formula	symmetry	case	method	remark	result
Bi7Nb3O18	P1	-	ML-r2SCAN meta-GGA	-	ε(0) 68
amorphous Ga84N11Al5 oxynitride with 7% N	-	-	ML-r²SCAN with HSE06's shift	a learned potential made the glass; this method failed a lab check	predicted band gap energy by the Tauc method 3.47 eV
hexagonal gold	P6<sub>3</sub>/mmc, No. 194	single iron impurity atom	ML-r2SCAN meta-GGA	-	solution energy referenced to the solute's elemental chemical potential 0.51 eV
amorphous Nb<sub>0.69</sub>La<sub>0.19</sub>B<sub>0.12</sub>O<sub>2.19</sub>	-	-	ML-r²SCAN with HSE06's shift	a learned potential made the glass; this method failed a lab check	predicted band gap energy by the Tauc method 4.32 eV
GaS(0001) (P6<sub>3</sub>/mmc)/Ca<sub>3</sub>BN<sub>3</sub>(110) (P4/mmm)	-	-	ML-r²SCAN+rVV10 with HSE06 band edges	-	band offset VBM(GaS) − VBM(Ca<sub>3</sub>BN<sub>3</sub>) -1.97 eV
V2AlC on AlN(000-1)	-	-	ML-r2SCAN meta-GGA	-	specific interface energy γ<sub>i</sub> 1.77 J/m²
LaPtAl	Pnma	-	ML-r2SCAN meta-GGA	-	electron-phonon resistivity at 300 K 69 μΩ·cm
orthorhombic hafnium tin oxide Hf<sub>2</sub>Sn<sub>3</sub>O<sub>7</sub>	Ibca, No. 73	-	ML-HSE06 hybrid DFT	-	high-frequency relative permittivity 5.25
tetragonal calcium copper tin sulfide CaCuSnS<sub>2</sub>	P4/nmm, No. 129	-	ML-HSE06 hybrid DFT	-	predicted band-gap energy 0.00 eV
Sc2HfMgOs4	R-3m	(0001) surface	ML-r2SCAN meta-GGA	-	work function φ 3.69 eV
orthorhombic yttrium phosphate	Cmcm, No. 63	(1 0 0) facet, from the bulk band edges	ML-HSE06 hybrid DFT	-	ionisation energy 8.61 eV
triclinic magnesium manganese oxide MgMnO<sub>2</sub>	P-1, No. 2	-	ML-r²SCAN+U+rVV10	-	bulk modulus B 163 GPa
Sc6N5H	C2/m	(001) surface	ML-r2SCAN meta-GGA	-	surface formation energy 1.66 J/m²
SrCu2AgSb2	P-3m1	-	ML-r2SCAN meta-GGA	-	shear modulus μ 24.1 GPa
GeTe(110) (Fm-3m)/InS(010) (Pnnm) interface	-	-	ML-r²SCAN+rVV10	this method failed a lab check	work per unit area to separate the interface into two free surfaces 0.69 J/m²